ML estimates for possibly hypothetical materials:

Within ML-r²SCAN with HSE06 band edges, V_{Y} in ScYGdSbO7 (Imma, #74) (remark: further charges may be stable) is found to have a (0/+) donor level above the valence band of 0.95 eV.
Within ML-r²SCAN+rVV10, the monolayer Bi2Se3/Au(100) interface is found to have a work of separation without relaxation of 0.76 J m-2.